Rough figures, taken from calculations and perturbed at random

approximate HSE06 run on Hf0.5Zr0.5O2 in hafnia's polar orthorhombic form, with Hf and Zr in alternate (001) planes, Al on Hf's site next to Al on Hf's site finished: binding energy (positive if they attract) (Fermi level at the conduction band's bottom) = 0.23 eV